Pd6TiY in P4/mmm by ML-r²SCAN (remark: without LO-TO splitting) → highest phonon wavenumber at q = 0 (without LO–TO splitting) 231 cm-1
ScPO4·2H2O in P21/c by ML-r²SCAN (remark: without LO-TO splitting) → highest phonon wavenumber at q = 0 (without LO–TO splitting) 3682 cm-1
GaO7SbScY in Imma by ML-r2SCAN+U (remark: without LO-TO splitting) → highest phonon wavenumber at q = 0 (without LO–TO splitting) 794 cm-1
C7Mn6Ti4VZn in P63mc by ML-r²SCAN (remark: without LO-TO splitting) → highest phonon wavenumber at q = 0 (without LO–TO splitting) 750 cm-1
F3KPd in Pm-3m by ML-r²SCAN (remark: without LO-TO splitting) → highest phonon wavenumber at q = 0 (without LO–TO splitting) 436 cm-1
GaLaOS2 in Pca21 by ML-r²SCAN (remark: without LO-TO splitting) → highest phonon wavenumber at q = 0 (without LO–TO splitting) 530 cm-1
AuBi6O12 in R-3 by ML-r²SCAN (remark: without LO-TO splitting) → highest phonon wavenumber at q = 0 (without LO–TO splitting) 615 cm-1
Ag2CuO4Se in P-1 by ML-r²SCAN (remark: without LO-TO splitting) → highest phonon wavenumber at q = 0 (without LO–TO splitting) 729 cm-1
SrGeTeO6 in P-31c by ML-r²SCAN (remark: without LO-TO splitting) → highest phonon wavenumber at q = 0 (without LO–TO splitting) 732 cm-1
AuCrSe4 in P2/m by ML-r²SCAN (remark: without LO-TO splitting) → highest phonon wavenumber at q = 0 (without LO–TO splitting) 274 cm-1
CoGa12Ni23Sb12 in C2/m by ML-r2SCAN+rVV10 (remark: without LO-TO splitting) → highest phonon wavenumber at q = 0 (without LO–TO splitting) 287 cm-1
Ti2Si5Ge5O24 in P-1 by ML-r²SCAN (remark: without LO-TO splitting) → highest phonon wavenumber at q = 0 (without LO–TO splitting) 1070 cm-1
Sc3Au3Sb4 in I-43d by ML-r²SCAN (remark: without LO-TO splitting) → highest phonon wavenumber at q = 0 (without LO–TO splitting) 207 cm-1
Li3Sr2SbO6 in Fddd by ML-r²SCAN (remark: without LO-TO splitting) → highest phonon wavenumber at q = 0 (without LO–TO splitting) 672 cm-1
Co3Se2Ta3 in R3m by ML-r²SCAN (remark: without LO-TO splitting) → highest phonon wavenumber at q = 0 (without LO–TO splitting) 320 cm-1
BaCa2O6 in P-1 by ML-r²SCAN (remark: without LO-TO splitting) → highest phonon wavenumber at q = 0 (without LO–TO splitting) 969 cm-1